S migration by the vacancy mechanism in AuInGeS3 (Cmcm) (charge: -2, path: the easiest) was studied in ML-HSE06 on a learned potential's paths, where its migration barrier Em equals 0.86 eV.
Within ML-r²SCAN+rVV10, the P21/c XeF4(10-2)/Pnma CuSbS2(001) interface (remark: this method failed a lab check) is found to have an ideal work of separation (W_sep) of 1.02 J m-2.
Pd5Pt2Zn4 (#12) was studied in ML-DFT (r2SCAN), where its estimated electronic band gap equals 0.00 eV.
Within ML-HSE06+SOC, a Ge0.15625Si0.84375/Ge0.125Si0.875 heterostructure (substrate: Al0.9375Ga0.0625As(110)) (remark: this method failed a lab check) is found to have a ΔEv (Si0.84375Ge0.15625 relative to Si0.875Ge0.125) of 0.03 eV.
Within ML-DFT (r2SCAN), an amorphous SiO2/HfO2 gate stack with 75% In–25% Tc oxide dipole layer (remark: a learned potential made the glass; this method failed a lab check; the HfO2 is largely crystalline) is found to have a gate threshold voltage shift of -0.157 V.
W2Rh2Pt (#15) was studied in ML-DFT (r2SCAN), where its plasma frequency equals 3.68 eV.
Mg3Ru4Si (#139) was studied in ML-DFT (r2SCAN), where its estimated electronic band gap equals 0.00 eV.
a GaSb0.25As0.75/AlSb0.25As0.75 heterostructure (substrate: GaAs0.75P0.25(001)) was studied in ML-HSE06+SOC (remark: this method failed a lab check), where its ΔEc (AlAs0.75Sb0.25 relative to GaAs0.75Sb0.25) equals -0.19 eV.